# ML estimates (not calculations)

amorphous In0.75Al0.17Sn0.08Ox was studied in ML-r2SCAN+rVV10 (remark: a learned potential made the glass), where its density equals 6.4 g/cm³.

Within ML-r2SCAN meta-GGA, rhombohedral Ta2Ir4AgSn(0001) [R-3m, no. 166] is found to have a vacuum work function of 4.5 eV.

monoclinic Lu4Cu2O7(010) [P21/m, no. 11] was studied in ML-r2SCAN+rVV10, where its ionization potential equals 4.7 eV.

Within ML-r2SCAN and r2SCAN+rVV10, triclinic As2Se2S [P-1, no. 2] is found to have an electronic dielectric constant of 8.

Hydrogen in an interstitial position (H_i) in tetragonal HfZr3O8 [I-42m, no. 121] was studied in an ML model of the study of a defect (r2SCAN, against HSE06's band edges) (remark: further charges may be stable), where its defect formation energy at mid-gap under the most favorable growth conditions equals 1.1 eV.

Mo(110) in contact with B-terminated ReB2(0001) was studied in ML-r2SCAN+rVV10 (remark: this method failed a lab check), where its work of separation equals 4.8 J m⁻².

Co8RhSe8 [Fm-3m] was studied in ML-r2SCAN+D4, where its shear elastic modulus equals 55 GPa.

Within ML-r2SCAN+rVV10, 1T-PdTe2(0001) is found to have a vacuum work function of 4.9 eV.